All results below come from a machine-learned surrogate that estimates what the named method would give; none is a calculation or measurement. Some random noise has been added.

Within the ML-estimated HSE06 approximation, the association energy (energy released on pairing, with all species neutral) for Mo at an interstitial site as a nearest neighbour of F at a site normally held by O in litharge-type SnO takes the value -0.75 eV.
Checked the ML-estimated HSE06 pairwise binding energy for the Sc interstitial and W occupying one Al site on neighbouring sites in rhombohedral LaAlO3 (remark: all defects neutral) and got 0.5 eV.
[ML-estimated HSE06] The defect-pair binding energy (all species neutral, positive for attraction) for the first-neighbour pair formed by a single As atom replacing S and O at an interstitial site in bulk 2H-MoS2 is 0.5 eV.
Using ML-estimated r2SCAN, we find that the segregation energy per atom (most stable interface position minus a position inside the semiconductor) for interstitial Sc where Nb3Ge meets Ge(110) (remark: an idealized interface) is about -2.7 eV.
For Cr at an interstitial site at the plane of contact between PdCu3 and Si(110) (remark: an idealized interface), the interfacial segregation energy (energy at the preferred interface site, taking the semiconductor interior as zero) expected from ML-estimated r2SCAN is -2.05 eV.
Question: For the centre in cuprite Cu2O resulting from the capture of the O interstitial by a single Cu vacancy (remark: all defects neutral), what is the pairwise binding energy in ML-estimated HSE06? Answer: 0.61 eV.
For an extra Ni atom between lattice sites at the junction of Ir2Si (Co2Si type) and Ge(111) (remark: an idealized interface), the segregation energy per dopant atom expected from ML-estimated r2SCAN is about -1.79 eV.
For a complex of a single Pt interstitial and Na at an interstitial site at nearest-neighbour separation in HfSiO4, ML-estimated HSE06 gives the binding energy (neutral pair relative to its separate neutral parts, positive if bound) as 1.6 eV.
System: a single Sc interstitial adjacent to one Na atom in place of a host Cu atom in cuprite Cu2O; functional: ML-estimated HSE06; binding energy (neutral pair relative to its separate neutral parts, positive if bound): about 1.3 eV.
If you need the neutral-state binding energy for one Te atom in place of a host S atom and an extra W atom between lattice sites in adjacent positions in the MoS2 (P63/mmc) lattice, ML-estimated HSE06 gives about 0.2 eV.
